Machine-learning estimates, not calculations

Q: What does surrogate r²SCAN+rVV10 give for hexagonal Ti2InN(0001)/ilmenite-type CaSnO3(0001) (remark: this method failed a lab check: work of separation)?
A: The work of interfacial separation is 2.6 J m-2.

Q: What does surrogate r²SCAN+rVV10 give for Fm-3m TbAs(100) on I41md TaP(001)?
A: The work of interfacial separation is 2.6 J m-2.

Task: estimate the surrogate r²SCAN+rVV10 result for rhombohedral Ca2PI(0001)/orthorhombic MgB4(100).
Answer: work of interfacial separation 0.3 J m-2

Task: estimate the surrogate r²SCAN+rVV10 result for hexagonal Zn(0001)/zircon-type NbBO4(110) (remark: this method failed a lab check: work of separation).
Answer: work of interfacial separation 0.5 J m-2

Task: estimate the surrogate r²SCAN+rVV10 result for P63/mmc TiSe(10-10) on Im-3m Mo(100).
Answer: work of interfacial separation 3 J m-2

Q: What does surrogate r²SCAN+rVV10 give for P63/mmc SrCuAs(0001) on I-42d CuGaS2(110)?
A: The work of interfacial separation is 0.8 J m-2.

Task: estimate the surrogate r²SCAN+rVV10 result for rhombohedral Sb2Te3(0001)/hexagonal Sr3GaN3(10-11).
Answer: work of interfacial separation 0.6 J m-2

Q: What does surrogate r²SCAN+rVV10 give for Pnma P2O5(100) on P42/mnm SnO2(100)?
A: The work of interfacial separation is 0.2 J m-2.